According to ML-r2SCAN+rVV10 with HSE06 band edges, single-layer arsenene in contact with HfSiS (remark: this method failed a lab check) has an n-type Schottky barrier height of 1.2 eV. According to ML-r2SCAN+rVV10 with HSE06 band edges, single-layer WSe2 in contact with HfTe2 (remark: this method failed a lab check) has an n-type Schottky barrier height of 1.3 eV. According to ML-r2SCAN+rVV10 with HSE06 band edges, monolayer MoSi2N4 on HfN(100) (remark: this method failed a lab check) has an n-type Schottky barrier height of -0.1 eV. According to ML-r2SCAN+rVV10 with HSE06 band edges, single-layer WSi2N4 in contact with Zr (0001) (remark: this method failed a lab check) has an n-type Schottky barrier height of 0.4 eV. According to ML-r2SCAN+rVV10 with HSE06 band edges, single-layer ZrSe2 in contact with Sb (01-12) (remark: this method failed a lab check) has an n-type Schottky barrier height of 0.2 eV. According to ML-r2SCAN+rVV10 with HSE06 band edges, single-layer SnSe2 in contact with Ir (110) (remark: this method failed a lab check) has an n-type Schottky barrier height of 0.3 eV. At the ML-r2SCAN+rVV10 with HSE06 band edges level, single-layer TiS3 in contact with Mo (111) (remark: this method failed a lab check) shows an n-type Schottky barrier height of 0.0 eV. At the ML-r2SCAN+rVV10 with HSE06 band edges level, single-layer PtSe2 in contact with NiSi2 (110) (remark: this method failed a lab check) shows an n-type Schottky barrier height of 0.8 eV. According to ML-r2SCAN+rVV10 with HSE06 band edges, single-layer Bi2Te3 in contact with Ta2Se (remark: this method failed a lab check) has an n-type Schottky barrier height of -0.7 eV. At the ML-r2SCAN+rVV10 with HSE06 band edges level, single-layer GeS in contact with Fe (110) (remark: this method failed a lab check) shows an n-type Schottky barrier height of 1.1 eV. According to ML-r2SCAN+rVV10 with HSE06 band edges, single-layer antimonene in contact with PtTe (remark: this method failed a lab check) has an n-type Schottky barrier height of 1.1 eV. According to ML-r2SCAN+rVV10 with HSE06 band edges, single-layer PdSe2 in contact with PdBi2 (remark: this method failed a lab check) has an n-type Schottky barrier height of 0.6 eV.